Surrogate-model predictions

[ML-estimated r2SCAN+rVV10] Ti₂GaC(0001)/MgSiN₂(010) junction (remark: this method failed a lab check: work of separation): work of separation = 3.2 J/m²
[ML-estimated r2SCAN+rVV10] MnPt(101)/YCo₅(10-10) junction: work of separation = 3.7 J/m²
[ML-estimated r2SCAN+rVV10] YbSi₂(11-21)/ZrS(001) junction: work of separation = 1 J/m²
[ML-estimated r2SCAN+rVV10] Ti₂GaN(0001)/K₃Sb(0001) junction (remark: this method failed a lab check: work of separation): work of separation = 0.8 J/m²
[ML-estimated r2SCAN+rVV10] P4/mmm FePd(001) on P63/mmc RhTe(10-11): work of separation = 3.2 J/m²
[ML-estimated r2SCAN+rVV10] TaN(10-11) (P-6m2)/monoclinic MoO₂(100) junction: work of separation = 3.4 J/m²
[ML-estimated r2SCAN+rVV10] Cm ScAl3N4(010) [wurtzite (11-20)] on P-3m1 Ba5Nb4O15(0001): work of separation = 1 J/m²
[ML-estimated r2SCAN+rVV10] RbErS₂(10-14)/SrAgP(10-10) junction: work of separation = 0.7 J/m²
[ML-estimated r2SCAN+rVV10] ZrSi₂(001)/BeSe(110) junction (remark: this method failed a lab check: work of separation): work of separation = 0.6 J/m²
[ML-estimated r2SCAN+rVV10] NiSb₂(101)/AlSb(100) junction (remark: this method failed a lab check: work of separation): work of separation = 1.3 J/m²
[ML-estimated r2SCAN+rVV10] V(110)/BaPbO₃(121) junction (remark: this method failed a lab check: work of separation): work of separation = 5.3 J/m²
[ML-estimated r2SCAN+rVV10] β-W(100)/Th(100) junction: work of separation = 4.3 J/m²
[ML-estimated r2SCAN+rVV10] MoSi₂(110)/Ta₂Si(101) junction: work of separation = 3.9 J/m²
[ML-estimated r2SCAN+rVV10] Au(111)/BaMg₂Sb₂(0001) junction (remark: this method failed a lab check: work of separation): work of separation = 1.4 J/m²
[ML-estimated r2SCAN+rVV10] ScAl₃(111)/HoHg(110) junction: work of separation = 2.2 J/m²
[ML-estimated r2SCAN+rVV10] Nb(110) on HfGeO4(112) (scheelite structure) (remark: this method failed a lab check: a work of adhesion's change between two substrates): work of separation = 3.1 J/m²
[ML-estimated r2SCAN+rVV10] Pm-3m LuPd(100) on Fm-3m TaC(100): work of separation = 2.6 J/m²
[ML-estimated r2SCAN+rVV10] NiB(010)/Sr₄P₂O(101) junction (remark: this method failed a lab check: work of separation): work of separation = 1.4 J/m²
[ML-estimated r2SCAN+rVV10] R3c BiFeO3(11-20) on Pnma SrZrO3(001): work of separation = 2.5 J/m²
[ML-estimated r2SCAN+rVV10] BeSiN₂(010)/ZnGeN₂(100) junction: work of separation = 2.2 J/m²
[ML-estimated r2SCAN+rVV10] Cu₃Al(100)/BaSi₂O₅(100) junction (remark: this method failed a lab check: work of separation): work of separation = 0.4 J/m²
[ML-estimated r2SCAN+rVV10] Ti(10-10)/HfS₂(0001) junction (remark: this method failed a lab check: work of separation): work of separation = 2.4 J/m²
[ML-estimated r2SCAN+rVV10] TiAl₃(112)/TiRu(110) junction: work of separation = 4.3 J/m²
[ML-estimated r2SCAN+rVV10] As₂SO₆(001)/Te(10-10) junction: work of separation = 0.2 J/m²
[ML-estimated r2SCAN+rVV10] F-43m BN(110) on P21/m HfSe3(10-1): work of separation = 0.4 J/m²
[ML-estimated r2SCAN+rVV10] TiSi(001)/CaO₂H₂(0001) junction (remark: this method failed a lab check: work of separation): work of separation = 0.8 J/m²
[ML-estimated r2SCAN+rVV10] TaAs(001)/cubic CdSe(100) junction (remark: this method failed a lab check: work of separation): work of separation = 2.3 J/m²
[ML-estimated r2SCAN+rVV10] SiC(111)A (F-43m)/KPrO₂(0001) junction: work of separation = 0.7 J/m²
[ML-estimated r2SCAN+rVV10] I4/mcm Hf2Si(101) on C2/m NbAs2(20-1): work of separation = 3 J/m²
[ML-estimated r2SCAN+rVV10] V(110) on B-ended MgB2(10−14) (aluminium diboride structure) (remark: this method has passed no lab check, and failed one on pairs that react): work of separation = 3.5 J/m²
[ML-estimated r2SCAN+rVV10] Pa(110)/SrCaGe(001) junction (remark: this method failed a lab check: work of separation): work of separation = 1.7 J/m²
[ML-estimated r2SCAN+rVV10] YB₂(11-20)/MgPd(111) junction: work of separation = 2.8 J/m²